Machine-learning estimates, not calculations

compound & space group & case & theory & remark & result \\
\hline
monoclinic HfO$_{2}$ & - & nearest-neighbor $\mathrm{Fe_{Hf}}$–$\mathrm{F_{O}}$ pair & ML-estimated DFT-HSE06 & shallow levels aren't counted & (2+/+) double donor level below the conduction band 5.27 eV \\
Cu2O & Pn-3m & Zr on Cu's site next to interstitial Co & ML-estimated DFT-HSE06 & shallow levels aren't counted & (+/0) donor level below the conduction band 0.79 eV \\
c-BAs & - & As on B's site next to Br on As's site & surrogate DFT-HSE06 & shallow levels aren't counted & (+/0) donor level below the conduction band 0.64 eV \\
cubic Y2O3 & Ia-3 & Zn on Y's site next to interstitial Co & ML-estimated DFT-HSE06 & shallow levels aren't counted & (2+/+) double donor level below the conduction band 4.42 eV \\
zinc-blende SiGe & F-43m & Cd on Ge's site next to Sc on Ge's site, an ordered alloy & surrogate DFT-HSE06 & shallow levels aren't counted & (−/2−) double acceptor level below the conduction band 0.52 eV \\
corundum (Al$_{2}$O$_{3}$) & - & nearest-neighbor $\mathrm{Be_{i}}$–$\mathrm{C_{Al}}$ pair & ML-DFT-HSE06 & shallow levels aren't counted & (−/2−) double acceptor level below the conduction band 1.78 eV \\
anatase TiO$_{2}$ & - & nearest-neighbor $\mathrm{Te_{O}}$–$\mathrm{Re_{Ti}}$ pair & ML-estimated DFT-HSE06 & shallow levels aren't counted & (7+/5+) transition level below the conduction band 2.41 eV \\
α-quartz SiO2 & P3221 & Be on Si's site next to Mg on Si's site & surrogate DFT-HSE06 & shallow levels aren't counted & (−/2−) double acceptor level below the conduction band 4.03 eV \\
2H-WSe$_{2}$ & - & nearest-neighbor $\mathrm{Sb_{W}}$–$\mathrm{Mo_{W}}$ pair & surrogate DFT-HSE06 & shallow levels aren't counted & (0/−) acceptor level below the conduction band 1.39 eV \\
bixbyite In$_{2}$O$_{3}$ & - & nearest-neighbor $\mathrm{W_{In}}$–$\mathrm{S_{O}}$ pair & ML-estimated DFT-HSE06 & shallow levels aren't counted & (7+/5+) transition level below the conduction band 2.54 eV \\
Ge-I & - & nearest-neighbor $\mathrm{Zn_{Ge}}$–$\mathrm{Al_{Ge}}$ pair & estimated DFT-HSE06 & shallow levels aren't counted & (2−/3−) triple acceptor level below the conduction band 0.23 eV \\
hexagonal BN & - & nearest-neighbor $\mathrm{Y_{B}}$–$\mathrm{O_{N}}$ pair & ML-predicted DFT-HSE06 & shallow levels aren't counted & (0/−) acceptor level below the conduction band 0.5 eV \\
β-Ga$_{2}$O$_{3}$ & - & nearest-neighbor $\mathrm{Fe_{i}}$–$\mathrm{Be_{i}}$ pair & surrogate DFT-HSE06 & shallow levels aren't counted & (4+/3+) transition level below the conduction band 2.54 eV \\
C & Fd$\bar{3}$m, No. 227 & nearest-neighbor $\mathrm{Cr_{i}}$–$\mathrm{Si_{C}}$ pair & estimated DFT-HSE06 & shallow levels aren't counted & (2+/+) double donor level below the conduction band 3.52 eV \\
β-Si$_{3}$N$_{4}$ & - & nearest-neighbor $\mathrm{Sn_{Si}}$–$\mathrm{Li_{Si}}$ pair & estimated DFT-HSE06 & shallow levels aren't counted & (0/−) acceptor level below the conduction band 4.91 eV \\
Si$_{2}$N$_{2}$O & Cmc2$_{1}$, No. 36 & nearest-neighbor $\mathrm{C_{i}}$–$\mathrm{Nb_{Si}}$ pair & surrogate DFT-HSE06 & shallow levels aren't counted & (−/2−) double acceptor level below the conduction band 0.97 eV \\
4H-SiC & P6$_{3}$mc, No. 186 & nearest-neighbor $\mathrm{Mg_{Si}}$–$\mathrm{As_{Si}}$ pair & ML-DFT-HSE06 & shallow levels aren't counted & (0/−) acceptor level below the conduction band 2.34 eV \\
monoclinic ZrO$_{2}$ & P2$_{1}$/c, No. 14 & nearest-neighbor $\mathrm{Mn_{i}}$–$\mathrm{Se_{O}}$ pair & estimated DFT-HSE06 & shallow levels aren't counted & (5+/3+) transition level below the conduction band 4.04 eV \\
rutile GeO$_{2}$ & P4$_{2}$/mnm, No. 136 & nearest-neighbor $\mathrm{F_{i}}$–$\mathrm{Ga_{Ge}}$ pair & surrogate DFT-HSE06 & shallow levels aren't counted & (−/2−) double acceptor level below the conduction band 2.13 eV \\
zircon (ZrSiO$_{4}$) & - & nearest-neighbor $\mathrm{S_{O}}$–$\mathrm{Mg_{Zr}}$ pair & ML-estimated DFT-HSE06 & shallow levels aren't counted & (0/2−) transition level below the conduction band 3.95 eV \\
zinc-blende GaSb & F$\bar{4}$3m, No. 216 & nearest-neighbor $\mathrm{Na_{Ga}}$–$\mathrm{La_{Ga}}$ pair & ML-DFT-HSE06 & shallow levels aren't counted & (−/2−) double acceptor level below the conduction band 0.55 eV \\
rutile SnO$_{2}$ & P4$_{2}$/mnm, No. 136 & nearest-neighbor $\mathrm{K_{i}}$–$\mathrm{Ge_{Sn}}$ pair & surrogate DFT-HSE06 & shallow levels aren't counted & (2+/+) double donor level below the conduction band 2.79 eV \\
romarchite (SnO) & - & pair made of interstitial vanadium and a Ti substitutional on Sn & ML-predicted DFT-HSE06 & shallow levels aren't counted & (3+/2+) triple donor level below the conduction band 0.22 eV \\
InGaZnO$_{4}$ & P2/m, No. 10 & nearest-neighbor $\mathrm{Sn_{Zn}}$–$\mathrm{Ga_{Zn}}$ pair, an ordered alloy & estimated DFT-HSE06 & shallow levels aren't counted & (3+/2+) triple donor level below the conduction band 0.31 eV \\
HfZrO$_{4}$ & Pc, No. 7 & nearest-neighbor $\mathrm{H_{i}}$–$\mathrm{Cu_{i}}$ pair, an ordered alloy & surrogate DFT-HSE06 & shallow levels aren't counted & (0/2−) transition level below the conduction band 0.69 eV \\
ceria (CeO2) & - & Cu on Ce's site next to interstitial F & ML-DFT-HSE06 & shallow levels aren't counted & (−/2−) double acceptor level below the conduction band 2.3 eV \\
wurtzite ZnO & - & nearest-neighbor $\mathrm{Fe_{i}}$–$\mathrm{Al_{Zn}}$ pair & ML-estimated DFT-HSE06 & shallow levels aren't counted & (2+/+) double donor level below the conduction band 0.59 eV \\
wurtzite GaN & P63mc & Na on Ga's site next to a vacancy of Ga & estimated DFT-HSE06 & shallow levels aren't counted & (−/2−) double acceptor level below the conduction band 1.09 eV \\
diamond cubic Si & - & pair made of interstitial vanadium and substitutional N & surrogate DFT-HSE06 & shallow levels aren't counted & (+/0) donor level below the conduction band 0.6 eV \\